Machine-learning estimates for possibly hypothetical materials (not calculations)

crystal & method & remark & formation energy [eV/atom] \\
\hline
amorphous Si70Ni25Al5 oxide & ML-r2SCAN+rVV10 & a learned potential made the glass & -2.77 \\
non-crystalline WHfON (20 at.% W, 7.4 at.% Hf, 68.2 at.% O and 4.4 at.% N) & ML-r2SCAN+rVV10 & a learned potential made the glass & -2.50 \\
amorphous Sb12Ga72Se16 & ML-r2SCAN+rVV10 & a learned potential made the glass & -0.05 \\
non-crystalline aluminum strontium silicon oxide (Al$_{0.53}$Sr$_{0.36}$Si$_{0.11}$O$_{1.375}$) & ML-r2SCAN+rVV10 & a learned potential made the glass & -3.25 \\
non-crystalline Se-Pb-In (38 at.% Pb and 7 at.% In, balance Se) & ML-r2SCAN+rVV10 & a learned potential made the glass & -0.45 \\
non-crystalline silicon bismuth oxide (Si$_{0.51}$Bi$_{0.49}$O$_{1.755}$) & ML-r2SCAN+rVV10 & a learned potential made the glass & -2.24 \\
non-crystalline Ge-Te-Sb-As (27 at.% Te, 23 at.% Sb and 6 at.% As, balance Ge) & ML-r2SCAN+rVV10 & a learned potential made the glass & 0.10 \\
non-crystalline TiAlSiON (17.9 at.% Ti, 14 at.% Al, 7 at.% Si, 42.2 at.% O and 19 at.% N) & ML-r2SCAN+rVV10 & a learned potential made the glass & -2.60 \\
a-Fe-B-W-Mo (28 at.% B, 9 at.% W and 5 at.% Mo, balance Fe) & ML-r²SCAN & a learned potential made the glass & 0.05 \\
non-crystalline tin boron germanium oxide (Sn$_{0.45}$B$_{0.32}$Ge$_{0.23}$O$_{1.84}$) & ML-r2SCAN+rVV10 & a learned potential made the glass & -1.89 \\
non-crystalline lanthanum zinc oxide (La$_{0.72}$Zn$_{0.28}$O$_{1.36}$) & ML-r2SCAN+rVV10 & a learned potential made the glass & -3.17 \\
non-crystalline Te-Zr-Si-O (cation ratio Te:Zr:Si = 54:24:22) & ML-r2SCAN+rVV10 & a learned potential made the glass & -2.10 \\